Output of a DFT surrogate for known or invented materials (not first-principles results)

ML-DFT (r2SCAN) gives the (010) surface of KLiCuTaS4 [Ama2] an ionization energy of 4.80 eV.
ML-r2SCAN+rVV10 gives Fm-3m ScS(100) on Ccce AuSn4(110) (remark: this method failed a lab check) an interface separation energy of 0.93 J/m².
ML-r2SCAN+D3 predicts that a-Ge10Sb18Te57Se15 (remark: a learned potential made the glass) has a formation energy E_f of 0.00 eV atom⁻¹.
ML-DFT (r2SCAN) gives crystalline Hf3ZrC4 deposited on HfSiO4 (remark: a learned potential made the glass; this method failed a lab check) an effective work function of 4.79 eV.